ScTlP$_2$S$_6$ [Fdd2, no. 43], T = 300 K
functional: ML-r²SCAN+rVV10
isotopically pure lattice thermal conductivity: 0.6 W/m·K

zinc-blende InN, S substituting for N
functional: ML-HSE06
remark: further charges may be stable
(0/+) thermodynamic transition level above the valence band edge: 0.5 eV

NiAl(110) on In2O3(110) (bixbyite structure)
functional: ML-r²SCAN+rVV10 with HSE06 band edges
n-SBH: -0.3 eV

a-ZrO$_2$–crystalline RuMo interface
functional: ML-r2SCAN
remark: a learned potential made the glass; this method failed a lab check
effective metal work function: 4.1 eV